crystal; space group; method; Drude plasma frequency [eV]
HfMgIn3CoSbRh; R3m; ML-DFT-r2SCAN; 2.7
iridium diphosphide (IrP2); P-3m1; ML-r2SCAN+rVV10; 5.0
Li4Mn4CN2S; Pnc2; ML-DFT-r2SCAN; 1.4
Cu17Te3S10; C2; ML-DFT-r2SCAN; 1.9
La4RhPTe2; P2/m; ML-r2SCAN+rVV10; 2.2
Zn4InCu2Pt3Au6; Cmmm; ML-DFT-r2SCAN; 6.5
ScSnCo4B4; P4/mmm; ML-DFT-r2SCAN; 3.7
manganese disilicide (MnSi2); P4/mmm; ML-DFT-r2SCAN; 2.6